At the ML-r2SCAN, quasi-harmonic to first order level, trigonal MnCo₄Zn (P3m1, trigonal) shows a r²SCAN orientation-averaged coefficient of linear thermal expansion at 300 K of 11.9 10⁻⁶/K.